* K2Li4Si2O7 (P21): ML-r2SCAN shifted to the HSE06 gap direct absorption at 589 nm 0.0 per μm